Calculated results with some random noise added

{"formula": "α-quartz SiO2", "case": "Sn occupying one Si site in the first coordination shell of the Si monovacancy", "xc": "approximate HSE06", "remark": "Sn_Si–v_Si(-2) can rearrange into a lower defect; Sn_Si–v_Si(-2) may not be converged; Sn_Si–v_Si(-4) may not be converged; Sn_Si–v_Si can rearrange into a lower defect", "distance of the -2/-4 level below the conduction band [eV]": 2.2}
{"formula": "HfO2", "sg": "Pca21", "case": "empty O lattice site adjacent to C occupying one O site", "xc": "approximate HSE06", "E_C − ε(+3/+2) [eV]": 3.32}